Values estimated by a neural network for real and hypothetical materials

Q: What does ML-DFT-PBEsol give for Ga4La3 in P4/mnc?
A: The bulk modulus is 58 GPa.

Q: What does ML-r²SCAN with HSE06's shift give for glassy S0.79Sn0.14Y0.07 (remark: a learned potential made the glass; this method failed a lab check)?
A: The predicted Tauc-plot optical bandgap is 1.60 eV.

Q: What does ML-r²SCAN+rVV10 give for YP in Fm-3m?
A: The predicted band gap is 0.00 eV.

Task: estimate the ML-r²SCAN+rVV10 result for Os(0001) bonded to BaSO4(100) (remark: this method failed a lab check).
Answer: separation work 0.65 J/m^2

Q: What does ML-DFT-HSE06 give for SnGe2Bi9Sb3 in Pm?
A: The formation energy is 0.06 eV atom⁻¹.

Q: What does ML-HSE06+D3 give for (CO2)8(PIF5)(PF6)7 in Amm2?
A: The predicted band gap is 4.01 eV.

Q: What does ML-HSE06+SOC give for the interface of In0.5Ga0.5As0.9375Sb0.0625 with InAlAs (In content 75%) on a (001) GaSb substrate (remark: this method failed a lab check)?
A: The conduction-band offset (second layer minus the first layer) is 0.25 eV.

Q: What does ML-DFT-r2SCAN give for Al in dilute solid solution in Re in P63/mmc?
A: The solution enthalpy referenced to the pure solute element is -0.18 eV.

Task: estimate the ML-r²SCAN on a learned potential's paths result for Au vacancy migration in Ag2AuGe in F-43m (path: the easiest).
Answer: Em 0.41 eV

Q: What does ML-r²SCAN+rVV10 with HSE06 band edges give for a Pm(0001)/Ba2ZnBi2(011) stack (remark: this method failed a lab check; 4f levels left out)?
A: The electron Schottky barrier is 0.09 eV.

Task: estimate the ML-DFT-r2SCAN result for the ordered Sn0.5Si0.5 (101) surface in P21.
Answer: IP 4.77 eV

Task: estimate the ML-DFT-r2SCAN result for the (O_Ge + Ge_O) defect complex in Ge6O in P-1 (charge: 0).
Answer: total energy change on exchanging the positions of two nearby atoms 3.17 eV